Predictions of a model fitted to DFT

SrCu3Si2(110) surface (space group P4/mmm)
functional: ML-DFT-r2SCAN
vacuum work function: 3.5 eV

Au3Al2 (space group P-3m1), Au and Al on each other's sites, charge: 0
functional: ML-DFT-r2SCAN
energy required to interchange two atoms on nearby lattice sites: 1.0 eV

Cu4Ag3Rh20Au21 (space group I212121)
functional: ML-DFT-r2SCAN
predicted energy gap: 0.0 eV

Y2SnTe4 (space group C2/m)
functional: ML-G0W0 with spin-orbit coupling
predicted energy gap: 1.1 eV

ZrSiTe–single-layer GeS interface
functional: ML-r2SCAN+rVV10
energy per unit area to separate the interface into unrelaxed slabs: 0.3 J/m2

K2Li2BaBi2(31-3) surface (space group Cc)
functional: ML-r2SCAN+rVV10
ionization energy: 2.9 eV

bilayer Mn2SbSe2
functional: ML-r2SCAN+rVV10
remark: this method failed a lab check
work of adhesion (Wad): 0.46 J/m2

Sn-doped W at 600 K
functional: ML-DFT-r2SCAN
free energy of grain boundary segregation: -1.5 eV

Cs2Co3Ga13 (space group Pmma)
functional: ML-DFT-r2SCAN
bulk modulus B: 45 GPa

Sc-doped Ti at 400 K
functional: ML-DFT-r2SCAN
free energy of grain boundary segregation: -0.1 eV

Zn4Te3Se (space group Pca21), temp. 300 K
functional: ML-r2SCAN+rVV10
phonon thermal conductivity of the isotopically pure crystal: 11 W/mK

film of crystalline Mo3TaN4 on a-HfSiO4
functional: ML-DFT-r2SCAN
remark: a learned potential made the glass; this method failed a lab check
effective workfunction Φ_eff: 4.1 eV

interface between Na(110) and MoB2(10−14)
functional: ML-r2SCAN+rVV10
remark: this method failed a lab check
separation work: 1.6 J/m2

AgHg2AlTe4 (space group I-42m), interstitial La atom
functional: an ML model of the study of a defect (r2SCAN, against HSE06's band edges)
remark: further charges may be stable
defect formation energy E_f (EF at midgap, most favorable chemical potentials): 2.3 eV

GaSe(0001) (P63/mmc)/cubic CdS(111)A, fit 2
functional: ML-r2SCAN+rVV10 with HSE06 band edges
barrier height for holes going from the film to the substrate: 0.0 eV

Ti2N in contact with InP(110)
functional: ML-DFT-r2SCAN
interface energy per unit area: 0.7 J/m2

Be5Cd6CuBS13 (space group P-1), (-112) surface
functional: ML-RPBE
energy of hydrogen adsorption with the revised Perdew–Burke–Ernzerhof (RPBE) functional: 0.6 eV

Hf6Pd7Sb16 (space group Fm-3m), neutral Sb-site vacancy, in the antimony-rich limit
functional: ML-DFT-r2SCAN
E_form: 0.6 eV

Sc2Fe4SnGe2Se15 (space group P63/m)
functional: ML-r2SCAN+rVV10
predicted energy gap: 0.5 eV

amorphous Hf54In27La19 oxynitride with 40% N
functional: ML-r2SCAN+rVV10
remark: a learned potential made the glass
density ρ: 8.3 g/cc

Zn6AuGa (space group P4/mmm)
functional: ML-DFT-r2SCAN
bulk modulus B: 92 GPa

YIrP (space group I41md)
functional: ML-DFT-r2SCAN
unscreened plasma frequency: 3.9 eV

NAg3Zn4(114) surface (space group Immm)
functional: ML-DFT-r2SCAN
surface energy per unit area: 0.9 J/m2

Ca2HfRh4As3 (space group P-4m2)
functional: ML-DFT-r2SCAN
unscreened plasma frequency: 2.6 eV

NbO2 (space group P21/c), F replacing O
functional: ML-DFT-HSE06
remark: further charges may be stable
(+/0) thermodynamic transition level above the valence band edge: 1.1 eV

ZnWTeO6 (space group Cm)
functional: an ML model of an optimally tuned hybrid with spin-orbit coupling
predicted energy gap: 4.9 eV

Ca2Pt4SnAs3 (space group P-4m2)
functional: ML-DFT-r2SCAN
formation energy from the elements: -0.8 eV atom⁻¹

interface between Cd(0001) and WC-terminated W2C(110)
functional: ML-r2SCAN+rVV10
remark: this method failed a lab check
separation work: 2.1 J/m2

LaPdAuSn (space group P-3m1), (0001) surface
functional: ML-DFT-r2SCAN
surface energy per unit area: 1.0 J/m2

Zn0.25Mg0.75S/AlAs0.9375Sb0.0625, (001) orientation, at the in-plane lattice constant of In0.25Ga0.75As
functional: ML-HSE06+SOC
remark: this method failed a lab check
barrier height for holes going from the first layer to the second layer: -1.9 eV

Pb(001) on V-ended V2AlC(0001) (211 MAX structure)
functional: ML-r2SCAN+rVV10
remark: this method failed a lab check
separation work: 2.6 J/m2

Zr in Ru at 600 K
functional: ML-DFT-r2SCAN
free energy of grain boundary segregation: -0.6 eV